amorphous strontium barium oxynitride (Ba/(Sr+Ba) = 0.26, N/(N+O) = 0.42)
functional: ML-r2SCAN with HSE06's shift
remark: a learned potential made the glass; this method failed a lab check
estimated Tauc gap: 2.2 eV

Y₄PtAs₂Se (space group P2/m, monoclinic)
functional: ML-HSE06
estimated E_g: 0.0 eV

β-Al₀.₇₅In₀.₅Ga₀.₇₅O₃/β-AlₓIn₁₋ₓGaO₃ (x = 0.75) heterojunction, coherently strained to (010)-oriented β-Al₀.₂₅Ga₁.₇₅O₃
functional: an ML model of a dielectric-dependent hybrid with spin–orbit coupling
remark: this method failed a lab check
VBO (first layer relative to the second layer): 0.0 eV

AlSF (space group P4/nmm, tetragonal), Eu atom occupying an Al lattice site
functional: ML-r2SCAN with HSE06 band edges
remark: further charges may be stable
(−1/0) acceptor level above the valence band: 2.7 eV